Surrogate-model predictions

Task: estimate the surrogate HSE06 result for the C-Re pair (C_O–Re_Zn) in ZnO (zinc(II) oxide) (remark: shallow levels aren't counted).
Answer: (0/+) thermodynamic transition level above the valence band edge 2.24 eV

Q: What does ML-estimated HSE06 give for a defect pair of a K interstitial and a vanadium interstitial in rhombohedral LAO [No. 167] (remark: shallow levels aren't counted)?
A: The (2+/3+) thermodynamic transition level above the valence band edge is 3.22 eV.

Task: estimate the surrogate HSE06 result for the Ca-N pair (Ca_Hf–N_O) in ferroelectric orthorhombic hafnia (remark: shallow levels aren't counted).
Answer: (+/2+) thermodynamic transition level above the valence band edge 1.51 eV

Q: What does surrogate HSE06 give for the Mo-Co pair (Mo_Ge–Co_i) in α-quartz germania (remark: shallow levels aren't counted)?
A: The (−/+) thermodynamic transition level above the valence band edge is 4.9 eV.

Task: estimate the ML-predicted HSE06 result for the Be-O pair (Be_Si–O_i) in β-silicon nitride (remark: shallow levels aren't counted).
Answer: (2−/−) thermodynamic transition level above the valence band edge 1.97 eV

Q: What does ML-predicted HSE06 give for the As-Cl pair (As_O–Cl_O) in alpha-aluminum oxide (remark: shallow levels aren't counted)?
A: The (2−/0) thermodynamic transition level above the valence band edge is 7.9 eV.

Q: What does ML-predicted HSE06 give for the Cu-Re pair (Cu_Zr–Re_Zr) in monoclinic zirconium dioxide [No. 14] (remark: shallow levels aren't counted)?
A: The (−/0) thermodynamic transition level above the valence band edge is 2.94 eV.

Q: What does surrogate HSE06 give for the Cl-Li pair (Cl_i–Li_i) in Si (silicon) (remark: shallow levels aren't counted)?
A: The (+/2+) thermodynamic transition level above the valence band edge is 0.67 eV.

Task: estimate the surrogate HSE06 result for the Se-Li pair (Se_O–Li_i) in quartz (silicon dioxide) [No. 154] (remark: shallow levels aren't counted).
Answer: (−/+) thermodynamic transition level above the valence band edge 6.2 eV

Task: estimate the estimated HSE06 result for the B-F pair (B_C–F_i) in 4H-silicon carbide [No. 186] (remark: shallow levels aren't counted).
Answer: (+/2+) thermodynamic transition level above the valence band edge 0.33 eV

Task: estimate the ML-predicted HSE06 result for Sr on Hf's site next to Ti on Hf's site in HfZrO4 [Pc] (an ordered alloy) (remark: shallow levels aren't counted).
Answer: (2−/0) thermodynamic transition level above the valence band edge 1.36 eV

Task: estimate the estimated HSE06 result for the C-Ti pair (C_Al–Ti_Al) in AlN (aluminum nitride) (remark: shallow levels aren't counted).
Answer: (−/0) thermodynamic transition level above the valence band edge 4.03 eV

Task: estimate the estimated HSE06 result for the P-Mn pair (P_In–Mn_i) in InGaZnO4 (IGZO) [No. 10] (ordered alloy) (remark: shallow levels aren't counted).
Answer: (0/+) thermodynamic transition level above the valence band edge 2.89 eV

Q: What does ML-estimated HSE06 give for the Cd-F pair (Cd_Si–F_O) in hafnon (hafnium orthosilicate) (remark: shallow levels aren't counted)?
A: The (3−/−) thermodynamic transition level above the valence band edge is 6.43 eV.

Q: What does estimated HSE06 give for the Na-Sr pair (Na_Ga–Sr_Ga) in GaN (gallium(III) nitride) (remark: shallow levels aren't counted)?
A: The (2−/−) thermodynamic transition level above the valence band edge is 1.22 eV.

Task: estimate the surrogate HSE06 result for the Al-As pair (Al_Ga–As_Ga) in GaAs (gallium(III) arsenide) (remark: shallow levels aren't counted).
Answer: (+/2+) thermodynamic transition level above the valence band edge 0.46 eV